ML estimates (not simulated directly)

Calculations on orthorhombic RhLa₄Ge₃ [Pmm2] with ML-DFT (r2SCAN) yield a shear modulus of 23 GPa.

Calculations on tetragonal Ru₂MnMg [P4/mmm] with ML-DFT (r2SCAN) yield a bulk modulus of 161 GPa.